{"formula": "LaPdZnGe2", "sg": "I-4m2", "xc": "ML-r²SCAN", "interband part of Im ε(ω) at a photon energy of 1 eV": 28}
{"formula": "Ag6ZnAl", "sg": "R3", "xc": "ML-r²SCAN", "interband part of Im ε(ω) at a photon energy of 1 eV": 34}
{"formula": "Ni5FeAu6", "sg": "Cmmm", "xc": "ML-r²SCAN", "interband part of Im ε(ω) at a photon energy of 1 eV": 33}
{"formula": "VCoRuIn", "sg": "F-43m", "xc": "ML-r²SCAN", "interband part of Im ε(ω) at a photon energy of 1 eV": 29}
{"formula": "Mg2Cu3Ga", "sg": "P4_132", "xc": "ML-r²SCAN", "interband part of Im ε(ω) at a photon energy of 1 eV": 58}
{"formula": "SrLa2YCo", "sg": "P4/mmm", "xc": "ML-r²SCAN", "interband part of Im ε(ω) at a photon energy of 1 eV": 30}
{"formula": "ordered Hf0.5Ti0.5Cu2", "sg": "Cmmm", "xc": "ML-r²SCAN", "interband part of Im ε(ω) at a photon energy of 1 eV": 30}
{"formula": "Mn12Si15Sb8", "sg": "P-31m", "xc": "ML-r²SCAN", "interband part of Im ε(ω) at a photon energy of 1 eV": 27}